Machine-learning estimates, not calculations

{"formula": "orthorhombic Nb2B3(010)/trigonal lithium hexafluorozirconate (10-11) interface", "xc": "ML-r2SCAN+rVV10", "remark": "this method failed a lab check: work of separation", "work of separation per unit area [J/m2]": 0.45}
{"formula": "Pm-3m ZrRu(110) on Pm-3m LaSn3(100)", "xc": "ML-r2SCAN+rVV10", "work of separation per unit area [J/m2]": 2.9}
{"formula": "L12 CuAu3(110)/rock-salt lutetium nitride (100) interface", "xc": "ML-r2SCAN+rVV10", "remark": "this method failed a lab check: work of separation", "work of separation per unit area [J/m2]": 1.67}
{"formula": "Tl(0001) on NiGe(111) (MnP structure)", "xc": "ML-r2SCAN+rVV10", "remark": "this method has passed no lab check, and failed one on pairs that react", "interface separation energy [J/m2]": 1.19}
{"formula": "tetragonal trinickel phosphide (110)/cubic YPd3(100) interface", "xc": "ML-r2SCAN+rVV10", "work of separation per unit area [J/m2]": 2.96}
{"formula": "bcc niobium(100)/tetragonal Ba2ZrO4(001) interface", "xc": "ML-r2SCAN+rVV10", "remark": "this method failed a lab check: work of separation", "work of separation per unit area [J/m2]": 1.27}
{"formula": "Pm-3m ZrIr3(111) on P63/mmc MoSe2(0001)", "xc": "ML-r2SCAN+rVV10", "remark": "this method failed a lab check: work of separation", "work of separation per unit area [J/m2]": 1.77}
{"formula": "hexagonal SrPd5(0001)/hexagonal thulium(0001) interface", "xc": "ML-r2SCAN+rVV10", "work of separation per unit area [J/m2]": 4.59}
{"formula": "half-Heusler TmNiSb(110)/tetragonal tin dioxide (110) interface", "xc": "ML-r2SCAN+rVV10", "work of separation per unit area [J/m2]": 1.88}
{"formula": "hexagonal ZrNi3(0001)/MoSi2-type TaNi2(001) interface", "xc": "ML-r2SCAN+rVV10", "work of separation per unit area [J/m2]": 4.29}
{"formula": "antiperovskite potassium auride oxide (110)/rhombohedral RbNdS2(10-14) interface", "xc": "ML-r2SCAN+rVV10", "work of separation per unit area [J/m2]": 0.53}
{"formula": "L21 Co2MnAl(111)/tetragonal thallium indium diselenide (100) interface", "xc": "ML-r2SCAN+rVV10", "remark": "this method failed a lab check: work of separation", "work of separation per unit area [J/m2]": 1.81}